Neural-network predictions (not simulated directly):

orthorhombic ordered CdSe0.75S0.25 (Pmm2, no. 25), (010) facet / ML-r2SCAN+rVV10 / surface energy per unit area 0.50 J m⁻²
Cu3Au(111)/BaO(001) interface / ML-r2SCAN+rVV10 with HSE06 band edges / n-SBH 1.80 eV
a-Ga2O3-Y2O3-GeO2 (molar ratio 45.8:23.7:30.5) / ML-r2SCAN+rVV10 (remark: a learned potential made the glass) / mass per unit volume 5.07 g/cc
orthorhombic C4H6N2O (Fdd2, no. 43) / ML-r2SCAN+rVV10 / shear modulus 6.6 GPa
tetragonal Ba3Mn4Zn4As4Te5 (P-4m2, no. 115), (001) facet, from the bulk band edges / ML-DFT-HSE06 / ionization potential 3.99 eV
K2H4TeO6 (C2/c) / ML-DFT-HSE06 / ΔEf -1.26 eV atom⁻¹
a-Ge68S16Si8As8 / ML-DFT-HSE06 (remark: a learned potential made the glass) / predicted band gap excluding tail states 1.57 eV
Hg2Cd2TeS3 (C2) / ML-r2SCAN+rVV10 / directionally averaged lattice thermal conductivity κl at 300 K for a monoisotopic composition (Peierls–Boltzmann equation, r2SCAN) 0.54 W/m-K
a-H40Si24C23Co13 (ρ = 2.229 g/cm³) / ML-r2SCAN+rVV10 (remark: a learned potential made the glass) / formation energy E_f 0.04 eV atom⁻¹
monoclinic Ni8SbP2 (C2/m, no. 12) / ML-DFT-r2SCAN / ħω_p 3.58 eV
Zn2TeSe (P3m1) / ML-r2SCAN+rVV10 / directionally averaged lattice thermal conductivity κl at 300 K for a monoisotopic composition (Peierls–Boltzmann equation, r2SCAN) 11.6 W/m-K
monolayer PbI2 on Mo(110) / ML-r2SCAN+rVV10 with HSE06 band edges (remark: this method failed a lab check) / n-SBH 1.05 eV